Surrogate-model predictions

Crystal & Theory & Remark & Work of separation [J/m²] \\
\hline
Li(110)/LiNbO3(11−20) interface & ML-predicted r2SCAN+rVV10 & this method failed a lab check: a work of adhesion's change between two substrates & 1.7 \\
ScS(100) [Fm-3m]/Sr2ZnN2(001) [I4/mmm] interface & ML-predicted r2SCAN+rVV10 & this method failed a lab check: work of separation & 2.2 \\
RuGa2(010) [Fddd]/MgI2(0001) [P-3m1] interface & ML-predicted r2SCAN+rVV10 & - & 0.3 \\
PdCu3(111) [Pm-3m]/Cs(110) [Im-3m] interface & ML-predicted r2SCAN+rVV10 & - & 1.1 \\
Fm-3m InTe(110) on P63/mmc Zn(10-10) & ML-predicted r2SCAN+rVV10 & - & 0.8 \\
TaIr3(100) [Pm-3m]/Co2Al9(001) [P21/c] interface & ML-predicted r2SCAN+rVV10 & - & 6.1 \\
Au(001)/W5Si3(101) interface & ML-predicted r2SCAN+rVV10 & this method has passed no lab check, and failed one on pairs that react & 3 \\
PdTe2(0001) [P-3m1]/Co2FeAl(111) [Fm-3m] interface & ML-predicted r2SCAN+rVV10 & - & 3.1 \\